The numbers that follow are not calculations or measurements: all are machine-learned estimates of what the specified method would give. Some random noise has been added.

Q: What is the surrogate HSE06 pair binding energy for the first-neighbour pair formed by the P-on-Si substitution and substitutional Be on the Ge site in SiGe (F-43m) (remark: all defects neutral)? A: about 1.59 eV.
The surrogate HSE06 value of the neutral-state binding energy for the nearest-neighbour pair of a substitutional P atom and S at an interstitial site in germanium is about 1.16 eV.
We report the surrogate HSE06 defect-pair binding energy for Na on the Ge sublattice adjacent to an interstitial Ni atom in germanium (remark: all defects neutral) as about 3.0 eV.
Evaluating the neutral-pair binding energy for an interstitial Ni atom directly beside interstitial Pt in SiGe (F-43m) with surrogate HSE06 gives 0.49 eV.
The surrogate HSE06 number for the trapping energy (energy released when the neutral cluster binds one more neutral interstitial) of an extra Cr atom between lattice sites trapped by a vacancy with two P on neighbouring lattice sites in Si is 3.0 eV.
Checked the surrogate HSE06 defect binding energy (pair and separate parts all uncharged, positive means bound) for SiGe, ordered as zinc blende (the real alloy is random) containing an extra Ta atom between lattice sites and an interstitial F atom as nearest neighbours and got about 1.3 eV.
For the Ta-on-Si substitution adjacent to substitutional Se in silicon, the defect binding energy (pair and separate parts all uncharged, positive means bound) at the surrogate HSE06 level of theory is 1.6 eV.
In the case of the Al2V cluster in Ge after capturing the N interstitial (remark: all defects neutral), the stepwise interstitial binding energy from surrogate HSE06 is 4.7 eV.
With exchange and correlation described by surrogate HSE06, the pair binding energy (energy of the isolated neutral defects minus that of the neutral pair) for the nearest-neighbour configuration of a substitutional Al atom and a substitutional Na atom in Si is 1.24 eV.
For a defect pair in Ge (Fd-3m) with an extra Hf atom between lattice sites next to C substituting for Ge (remark: all defects neutral), the defect-pair binding energy expected from surrogate HSE06 is 1.08 eV.
For a defect pair in SiGe with Be occupying one Si site next to the Zr interstitial, the pair binding energy (energy of the isolated neutral defects minus that of the neutral pair) expected from surrogate HSE06 is 2.2 eV.
Property: interstitial detachment energy (cost of moving the added interstitial far from the cluster, all species neutral); system: the defect in silicon made by adding W at an interstitial site to a vacancy with four Ga on neighbouring lattice sites; surrogate HSE06 value: 1.60 eV.
